According to ML-r²SCAN+rVV10, melt-quenched amorphous Si0.63B0.24Na0.13O0.549N0.758 (remark: a learned potential made the glass) has a density of 2.6 g/cm³.

According to ML-hybrid DFT (HSE06), Bi5Sb5Se3S12 (space group C2, #5) has an estimated band gap of 1.2 eV.